Estimates for ideal, clean interfaces

At the estimated r²SCAN+rVV10 level, R32 Ni3S2(10-11) on P63/mmc Hf3Al3C5(0001) shows an interface separation energy of 2.49 J m⁻².

At the estimated r²SCAN+rVV10 level, a Zn(0001)/LaAlO3(10−10) (rhombohedral perovskite type) stack (remark: this method failed a lab check: a work of adhesion's change between two substrates) shows a work of interfacial separation per unit area of 0.67 J m⁻².